At the ML-DFT (r2SCAN) level, MnHC2O3 (P21/c) shows a TD derived from the average phonon frequency of 1383 K.